Output of a DFT surrogate for known or invented materials (not calculations):

We ran ML-r2SCANh on triclinic Bi3Ge3RuS5Se9Y (P-1) (remark: without LO-TO splitting) and found that its highest phonon wavenumber at q = 0 (without LO–TO splitting) is 387 cm⁻¹.
When trirutile NiO6Ta2 (001) (from the bulk band edges) is calculated with ML-r2SCAN+U, the ionization potential is 6.56 eV.
When amorphous SiO2/HfO2 with an oxide layer of 75% Pr and 25% Nb is calculated with ML-r²SCAN (remark: a learned potential made the glass; this method failed a lab check; the HfO2 is largely crystalline), the ΔV_th is -0.463 V.
When cubic Al16Ca7O32Zn (P-43m) is calculated with ML-r2SCANh, the formation energy per atom is -3.31 eV atom⁻¹.